Estimates for ideal, clean interfaces

Q: What does ML-predicted r2SCAN+rVV10 give for the monoclinic Pt3Si(11-1)/GaSe(0001) (P6_3/mmc) interface (remark: this method failed a lab check: work of separation)?
A: The work of separation is 0.77 J/m².

Task: estimate the ML-predicted r2SCAN+rVV10 result for the tetragonal MgH2(101)/orthorhombic Ge2ON2(010) interface.
Answer: work of separation 1.95 J/m²

Task: estimate the ML-predicted r2SCAN+rVV10 result for the In(101)/PbWO4(101) interface (remark: this method failed a lab check: a work of adhesion's change between two substrates).
Answer: work of separation 0.45 J/m²

Q: What does ML-predicted r2SCAN+rVV10 give for the orthorhombic Pd3Te2(021)/rhombohedral Ba3Nb2O8(0001) interface (remark: this method failed a lab check: work of separation)?
A: The work of separation is 0.52 J/m².

Task: estimate the ML-predicted r2SCAN+rVV10 result for I4/mmm WSi2(001) on Pnma NiSi(011).
Answer: work of separation 3.29 J/m²

Q: What does ML-predicted r2SCAN+rVV10 give for the hexagonal TiB2(0001)/tetragonal Hf2Si(101) interface?
A: The work of separation is 4.72 J/m².

Q: What does ML-predicted r2SCAN+rVV10 give for the cubic MgAu(111)/rhombohedral KHoS2(0001) interface (remark: this method failed a lab check: work of separation)?
A: The work of separation is 0.39 J/m².

Q: What does ML-predicted r2SCAN+rVV10 give for the cubic RuSe2(100)/tetragonal GeO2(110) interface?
A: The work of separation is 0.92 J/m².

Q: What does ML-predicted r2SCAN+rVV10 give for I-42d AgGaTe2(101) on Cmce KO(010)?
A: The work of separation is 0.32 J/m².

Q: What does ML-predicted r2SCAN+rVV10 give for P-3m1 SrMg2As2(10-11) on P42/nmc HfO2(001)?
A: The work of separation is 0.8 J/m².

Q: What does ML-predicted r2SCAN+rVV10 give for the rhombohedral In6WO12(11-20)/hexagonal LiO(0001) interface?
A: The work of separation is 1.39 J/m².

Task: estimate the ML-predicted r2SCAN+rVV10 result for I4/mcm Cr5B3(001) on Fm-3m ScSe(100).
Answer: work of separation 2.9 J/m²

Task: estimate the ML-predicted r2SCAN+rVV10 result for the tetragonal FePt(101)/cubic TiW(100) [bcc (100)] interface.
Answer: work of separation 4.36 J/m²

Q: What does ML-predicted r2SCAN+rVV10 give for P213 CoSi(100) on Pm-3n Mo3Ge(100)?
A: The work of separation is 3.8 J/m².

Q: What does ML-predicted r2SCAN+rVV10 give for P-6m2 NbN(10-10) on Pm-3m PrCd(111)?
A: The work of separation is 2.21 J/m².

Q: What does ML-predicted r2SCAN+rVV10 give for the cubic Pd(100)/orthorhombic SrSn(111) interface?
A: The work of separation is 2.82 J/m².